Machine-learning estimates, not calculations

{"formula": "ferroelectric orthorhombic hafnium oxide", "case": "complex of hafnium-site beryllium and hafnium-site zirconium", "xc": "ML-predicted HSE06", "association energy (positive = bound) for Be_Hf⁺ + Zr_Hf⁰ + h⁺ → (Be_Hf-Zr_Hf)²⁺ [eV]": 0.27}
{"formula": "wurtzite aluminum nitride", "sg": "P63mc", "case": "complex of aluminum-site iron and aluminum-site magnesium", "xc": "surrogate HSE06", "association energy (positive = bound) for Fe_Al⁰ + Mg_Al⁰ → (Fe_Al-Mg_Al)⁰ [eV]": 0.5}
{"formula": "c-silicon", "case": "complex of a substitutional palladium atom and a nickel interstitial", "xc": "estimated HSE06", "association energy (positive = bound) for Pd_Si⁰ + Ni_i⁰ → (Pd_Si-Ni_i)⁰ [eV]": 0.5}
{"formula": "baddeleyite (zirconia)", "case": "complex of oxygen-site nitrogen and oxygen-site phosphorus", "xc": "surrogate HSE06", "association energy (positive = bound) for neutral pair from neutral constituents [eV]": 2.46}
{"formula": "zinc-blende gallium arsenide", "sg": "F-43m", "case": "complex of gallium-site tungsten and a vanadium interstitial", "xc": "ML-predicted HSE06", "association energy (positive = bound) for E_F at the CBM [eV]": 1.03}
{"formula": "hexagonal gallium nitride", "case": "complex of gallium-site molybdenum and nitrogen-site selenium", "xc": "ML-predicted HSE06", "association energy (positive = bound) for Mo_Ga³⁺ + Se_N⁺ → (Mo_Ga-Se_N)⁴⁺ [eV]": -1.64}
{"formula": "diamond-cubic Ge", "sg": "Fd-3m", "case": "S on Ge's site next to interstitial K", "xc": "surrogate HSE06", "association energy (positive = bound) for S_Ge⁰ + K_i⁺ → (S_Ge-K_i)⁺ [eV]": 0.69}
{"formula": "cubic gallium phosphide", "case": "complex of gallium-site niobium and phosphorus-site tellurium", "xc": "ML-predicted HSE06", "association energy (positive = bound) for Nb_Ga⁰ + Te_P⁺ → (Nb_Ga-Te_P)⁺ [eV]": 0.42}
{"formula": "C", "sg": "Fd-3m", "case": "N on C's site next to interstitial O", "xc": "ML-estimated HSE06", "association energy (positive = bound) for N_C⁺ + O_i⁰ → (N_C-O_i)⁺ [eV]": 1.26}
{"formula": "alpha-quartz silica", "case": "complex of a hydrogen interstitial and a sodium interstitial", "xc": "estimated HSE06", "association energy (positive = bound) for neutral pair from neutral constituents [eV]": 4.47}
{"formula": "α-alumina", "case": "complex of aluminum-site lanthanum and oxygen-site selenium", "xc": "ML-estimated HSE06", "association energy (positive = bound) for E_F at midgap [eV]": 0.36}
{"formula": "c-boron nitride", "case": "complex of boron-site aluminum and nitrogen-site fluorine", "xc": "ML-predicted HSE06", "association energy (positive = bound) for neutral pair from neutral constituents [eV]": 1.25}
{"formula": "wurtzite zinc oxide", "sg": "P63mc", "case": "complex of zinc-site magnesium and oxygen-site silicon", "xc": "surrogate HSE06", "association energy (positive = bound) for Mg_Zn⁰ + Si_O²⁺ → (Mg_Zn-Si_O)²⁺ [eV]": -0.01}
{"formula": "hexagonal lanthanum oxide", "sg": "P-3m1", "case": "complex of a fluorine interstitial and a vanadium interstitial", "xc": "ML-estimated HSE06", "association energy (positive = bound) for F_i⁻ + vanadium_i⁻ → (F_i-vanadium_i)²⁻ [eV]": 0.24}
{"formula": "CaF2", "sg": "Fm-3m", "case": "P on F's site next to a vacancy of F", "xc": "estimated HSE06", "association energy (positive = bound) for P_F⁰ + V_F⁺ → (P_F-V_F)⁺ [eV]": 1}
{"formula": "ordered Hf0.5Zr0.5O2", "sg": "Pc", "case": "complex of zirconium-site copper and zirconium-site tungsten, an ordered alloy", "xc": "surrogate HSE06", "association energy (positive = bound) for neutral pair from neutral constituents [eV]": 4.96}
{"formula": "beta-Ga2O3", "sg": "C2/m", "case": "Y on Ga's site next to Zr on Ga's site", "xc": "estimated HSE06", "association energy (positive = bound) for neutral pair from neutral constituents [eV]": 0.07}
{"formula": "rock-salt magnesium oxide", "case": "complex of magnesium-site aluminum and oxygen-site tellurium", "xc": "ML-predicted HSE06", "association energy (positive = bound) for Al_Mg⁺ + Te_O⁰ → (Al_Mg-Te_O)⁺ [eV]": 0.44}
{"formula": "4H-silicon carbide", "sg": "P63mc", "case": "complex of silicon-site arsenic and a silicon self-interstitial", "xc": "ML-estimated HSE06", "association energy (positive = bound) for As_Si⁺ + Si_i⁺ → (As_Si-Si_i)²⁺ [eV]": -0.55}
{"formula": "rhombohedral lanthanum aluminate", "case": "complex of aluminum-site arsenic and an iron interstitial", "xc": "ML-predicted HSE06", "association energy (positive = bound) for As_Al²⁺ + Fe_i⁴⁺ → (As_Al-Fe_i)⁶⁺ [eV]": -1.29}
{"formula": "zinc-blende InP", "sg": "F-43m", "case": "Na on In's site next to Na on In's site", "xc": "ML-estimated HSE06", "association energy (positive = bound) for Na_In⁻ + Na_In⁰ → (Na_In-Na_In)⁻ [eV]": 0.66}
{"formula": "zinc-blende Si0.5Ge0.5", "case": "complex of germanium-site sulfur and a hydrogen interstitial, an ordered alloy", "xc": "ML-estimated HSE06", "association energy (positive = bound) for neutral pair from neutral constituents [eV]": 1.65}
{"formula": "2H-molybdenum disulfide", "case": "complex of sulfur-site oxygen and a fluorine interstitial", "xc": "surrogate HSE06", "association energy (positive = bound) for E_F at midgap [eV]": 0.34}
{"formula": "bixbyite indium oxide", "sg": "Ia-3", "case": "complex of indium-site zinc and an oxygen-site vacancy", "xc": "ML-estimated HSE06", "association energy (positive = bound) for E_F at midgap [eV]": 1.44}
{"formula": "InGaZnO4", "sg": "P2/m", "case": "Sb on Zn's site next to interstitial N, an ordered alloy", "xc": "ML-estimated HSE06", "association energy (positive = bound) for Sb_Zn⁺ + N_i⁻ → (Sb_Zn-N_i)⁰ [eV]": 0.93}
{"formula": "beta-Si3N4", "sg": "P63/m", "case": "Al on Si's site next to interstitial Li", "xc": "ML-HSE06", "association energy (positive = bound) for neutral pair from neutral constituents [eV]": 5.33}